Wherever a method is named below, the value is a machine-learned estimate of what it would give, not a calculation or measurement. Some random noise has been added.

The surrogate HSE06 prediction for the incremental binding energy (separate cluster and interstitial minus the combined complex, all neutral) of an extra B atom between lattice sites held at the ZnV cluster in germanium is about 4.92 eV.
In the case of interstitial Cr immediately neighbouring one B atom in an interstitial position in zinc-blende GaP, the binding energy (separated minus paired, all defects neutral) from surrogate HSE06 is 2.1 eV.
Evaluating the pair binding energy (neutral charge states, negative if unbound) for F substituting for S in the first coordination shell of an extra C atom between lattice sites in zinc-blende ZnS with surrogate HSE06 gives 2.8 eV.
Evaluating the pair binding energy (energy of the isolated neutral defects minus that of the neutral pair) for F at an interstitial site directly beside the N_i defect in SiGe, ordered as zinc blende (the real alloy is random) with surrogate HSE06 gives about 1.6 eV.
Here the pairing energy (isolated neutral defects minus neutral pair, positive if bound) for one Mn atom in place of a host Mo atom as a nearest neighbour of interstitial F in bulk 2H-MoS2 is given by surrogate HSE06 as about 0.7 eV.
For GaN (P63mc) containing one Mg atom in place of a host Ga atom and the Ta interstitial as nearest neighbours (remark: all defects neutral), the pair binding energy at the surrogate HSE06 level of theory is about 4.29 eV.
For the O interstitial with an interstitial Pt atom as its nearest neighbour in α-Al2O3, surrogate HSE06 gives the pair dissociation energy (energy needed to split the neutral pair into isolated neutral defects) as about 4.2 eV.
For reference, the surrogate HSE06 neutral complex binding energy for a defect pair in InGaAs2 (P-4m2) with interstitial B next to S at a site normally held by As is 0.98 eV.
Based on surrogate HSE06, the pair binding energy (energy of the isolated neutral defects minus that of the neutral pair) for an extra H atom between lattice sites and substitutional O side by side in germanium is estimated at 2.15 eV.
